Task: estimate the ML-r2SCAN result for RhIrSi2 (P21/m).
Answer: Fermi-level density of states 0.311 per eV per atom

Task: estimate the ML-r2SCAN result for Ag1 Ga2 Sc3 (P4/mmm).
Answer: Fermi-level density of states 0.595 per eV per atom

Task: estimate the ML-r2SCAN+rVV10 result for Ag2CuOSe4 (I-42m).
Answer: Fermi-level density of states 0.526 per eV per atom

Task: estimate the ML-r2SCAN result for As2 Pd2 Tb1 (I4/mmm).
Answer: Fermi-level density of states 0.286 per eV per atom

Task: estimate the ML-r2SCAN result for Cu2 Pd2 Zn1 (Immm).
Answer: Fermi-level density of states 0.271 per eV per atom

Q: What does ML-r2SCAN give for Mn5Au5Zn2 (C2/m)?
A: The Fermi-level density of states is 0.352 per eV per atom.

Q: What does ML-r2SCAN give for Mg3 Rh4 Ta1 (Pmmm)?
A: The Fermi-level density of states is 0.300 per eV per atom.

Q: What does ML-r2SCAN give for Na1 Ni3 Sb4 Sr2 (P-4m2)?
A: The Fermi-level density of states is 0.464 per eV per atom.